Q: What does ML-DFT-r2SCAN give for an amorphous SiO2/HfO2 gate stack with 3.6×10¹⁴ cations/cm² in its 50% Ca–50% Zr oxide dipole layer (remark: a learned potential made the glass; this method failed a lab check; the HfO2 is largely crystalline)?
A: The ΔV_T is -0.494 V.

Q: What does ML-DFT-r2SCAN give for the amorphous SiO2/HfO2 interface modified by an oxide layer of 75 at.% Tm and 25 at.% Eu on a cation basis (remark: a learned potential made the glass; this method failed a lab check; the HfO2 is largely crystalline)?
A: The ΔV_T is -0.307 V.

Task: estimate the ML-DFT-r2SCAN result for the amorphous SiO2/HfO2 interface modified by an oxide layer of 75 at.% In and 25 at.% Al on a cation basis (remark: a learned potential made the glass; this method failed a lab check; the HfO2 is largely crystalline).
Answer: ΔV_T -0.096 V

Task: estimate the ML-DFT-r2SCAN result for the amorphous SiO2/HfO2 interface modified by an oxide layer of 50 at.% Mg and 50 at.% Ti on a cation basis (remark: a learned potential made the glass; this method failed a lab check; the HfO2 is largely crystalline).
Answer: ΔV_T -0.180 V